crystal & symmetry & functional & static εr \\
\hline
Ca2Ge3Se5 & P2/m & ML-r²SCAN and r²SCAN+rVV10 & 77 \\
PuCe3S8 & R-3m & ML-r²SCAN and r²SCAN+rVV10 & 22.6 \\